Estimated by a model fitted to DFT

Crystal & Method & Remark & Work of separation [J/m²] \\
\hline
film of TaB(010) on SrP(10-10) & estimated r2SCAN+rVV10 & this method failed a lab check: work of separation & 2.48 \\
film of LaOS(110) on CaBr2(100) & estimated r2SCAN+rVV10 & - & 0.56 \\
film of SnF3(111) on Ge(111) & estimated r2SCAN+rVV10 & - & 0.58 \\
film of SrNbO3(100) on Cu3TaSe4(110) & estimated r2SCAN+rVV10 & this method failed a lab check: work of separation & 1.51 \\
film of ZrSi2(001) on W2B(101) & estimated r2SCAN+rVV10 & - & 4.14 \\
film of HoTl(100) on Rh(111) & estimated r2SCAN+rVV10 & - & 4.52 \\
film of La2O2S(0001) on Rb2PtS2(013) & estimated r2SCAN+rVV10 & - & 0.7 \\
film of Na(110) on CaTi2O4(010) & estimated r2SCAN+rVV10 & - & 0.95 \\
I-42d ZnCN2(110) on Fm-3m Li2Se(110) & estimated r2SCAN+rVV10 & - & 0.81 \\
rock salt-type KCl(110) covered by Ag(111) & estimated r2SCAN+rVV10 & this method failed a lab check: a work of adhesion's change between two substrates & 0.43 \\
film of Ni3Sn4(100) on Rb2Se3(110) & estimated r2SCAN+rVV10 & this method failed a lab check: work of separation & 0.91 \\
film of NiSb(10-10) on CaS(100) & estimated r2SCAN+rVV10 & this method failed a lab check: work of separation & 0.35 \\
film of TiO2(101) [P42/mnm] on AgAlSe2(101) & estimated r2SCAN+rVV10 & - & 0.81 \\
C2/m As2Te3(201) on Fm-3m MnS(100) & estimated r2SCAN+rVV10 & - & 0.42 \\
P-6m2 MoC(11-20) on R-3m RbLuO2(0001) & estimated r2SCAN+rVV10 & this method failed a lab check: work of separation & 0.46 \\
film of ZrNi3(10-10) on SnS(100) & estimated r2SCAN+rVV10 & this method failed a lab check: work of separation & 1.97 \\
film of Rb2Se(110) on RuSi(110) & estimated r2SCAN+rVV10 & - & 0.9 \\
film of Ta2O5(110) on Si2N2O(110) & estimated r2SCAN+rVV10 & - & 1.97 \\
film of PrB6(111) on Al(111) & estimated r2SCAN+rVV10 & - & 1.38 \\
P42/mnm TaO2(110) on P63/mmc Mg(0001) & estimated r2SCAN+rVV10 & - & 1.91 \\
film of CrB(010) on SnSe(111) [Cmcm] & estimated r2SCAN+rVV10 & this method failed a lab check: work of separation & 2.69 \\
cubic perovskite-type KTaO3(110) covered by RuAl(110) & estimated r2SCAN+rVV10 & this method failed a lab check: a work of adhesion's change between two substrates & 0.98 \\
film of MnAl(001) on Ti2N(111) & estimated r2SCAN+rVV10 & - & 3.87 \\
film of WP2(111) on GeSe(100) & estimated r2SCAN+rVV10 & this method failed a lab check: work of separation & 0.96 \\
P42/mnm SnO2(100) on P-3m1 SrMg2Sb2(0001) & estimated r2SCAN+rVV10 & - & 1.25 \\
P63/mmc Hf(10-10) on R-3c Ga2O3(10-11) & estimated r2SCAN+rVV10 & this method failed a lab check: work of separation & 3.98 \\
P21212 Pd7Se4(010) on Fm-3m LaMg3(100) & estimated r2SCAN+rVV10 & - & 3.31 \\
film of Zr(0001) on LaTaO4(100) & estimated r2SCAN+rVV10 & this method failed a lab check: work of separation & 1.6 \\
film of CuAu(001) on CoGa3(001) & estimated r2SCAN+rVV10 & - & 3.21 \\
film of YPt3(100) on Cu(111) & estimated r2SCAN+rVV10 & - & 3.66 \\
film of HoMg(110) on SrN2O6(110) & estimated r2SCAN+rVV10 & this method failed a lab check: work of separation & 2.76 \\
Fm-3m Pt(111) on P6/mmm LaGa2(10-12) & estimated r2SCAN+rVV10 & - & 3.61 \\